A machine-learned model estimated all of the following values to approximate the stated functional; they are not calculations or measurements. Some random noise has been added.

Going by ML-estimated r²SCAN, the segregation energy per dopant atom for a substitutional Be atom at the buried interface of Pd2Si-covered Ge(111) (remark: an idealized interface) should be -1.0 eV.
For reference, the ML-estimated r²SCAN segregation energy for a single S interstitial at the plane of contact between MoSi2 and Ge(001) (remark: an idealized interface) is -2.37 eV.
If ML-estimated r²SCAN is used for Ni3Si on Ge(001) with Sn occupying one Ge site at the interface (remark: an idealized interface), the resulting interfacial segregation energy is -0.8 eV.
In ML-estimated r²SCAN, the segregation energy (final minus initial energy as the dopant leaves the semiconductor interior for the best interface site) associated with Te occupying one Si site at the Si(111) face beneath a layer of RhSn (remark: an idealized interface) is about -1.95 eV.
For a system consisting of the Sb-on-Ge substitution at the interface of Sc5Si3 (Mn5Si3 type) on Ge(001) (remark: an idealized interface), the ML-estimated r²SCAN dopant segregation energy (best interface site relative to the semiconductor interior, negative if the interface is preferred) is -1.51 eV.
Next is an interstitial H atom where GdSi2 meets Si(110) (remark: an idealized interface), where ML-estimated r²SCAN puts the bulk-to-interface segregation energy at -1.7 eV.
The value we adopt for the ML-estimated r²SCAN segregation energy per atom (most stable interface position minus a position inside the semiconductor) of one Ge atom in place of a host Si atom at the boundary between Si(001) and a film of a-SiO1.22N0.52 (remark: an idealized interface; a learned potential made the glass) is -0.2 eV.
Using ML-estimated r²SCAN, we find that the segregation energy (best interface site versus semiconductor bulk, negative values favour pile-up) for interstitial Fe at the SiGe(110) face beneath a layer of ScGa (remark: an idealized interface) is -2.7 eV.
Based on ML-estimated r²SCAN, the segregation energy per dopant atom for a single Mn interstitial placed at the RuZn3-on-Si(001) interface (remark: an idealized interface) is estimated at about -2.1 eV.
